Task: estimate the ML-HSE06 on a learned potential's paths result for O vacancy migration in pyrochlore Gd2Hf2O7 (ion charge: -2, path: the easiest).
Answer: activation barrier for hopping 0.60 eV

Task: estimate the ML-r2SCAN on a learned potential's paths result for Mg migration by the vacancy mechanism in MgZrO3 in Pm-3m (charge: 2, path: the easiest).
Answer: activation barrier for hopping 1.25 eV

Q: What does ML-r2SCAN on a learned potential's paths give for Mg vacancy migration in CdMg4Se5 in R3m (ion charge: 2, path: the easiest)?
A: The activation barrier for hopping is 0.89 eV.

Q: What does ML-r2SCAN+U on a learned potential's paths give for Ba migration by the vacancy mechanism in Ba4CoTi2O10 in Cmce (charge: 2, path: the easiest)?
A: The activation barrier for hopping is 1.78 eV.